Estimates from a network trained on simulations for materials that may not exist

Crystal  Symmetry  Method  Result
K3FeH7  P42/mnm, no. 136  ML-r2SCAN  highest phonon frequency 1927 cm-1
FrAsH4  Cmcm, no. 63  ML-r²SCAN shifted to the HSE06 gap  direct absorption at 589 nm 0.0 per μm